Ga₃SbS₂ [Pmn2₁] | ML-r2SCAN+rVV10 | vibrational contribution to the free energy at 200 K: 5.3 meV/atom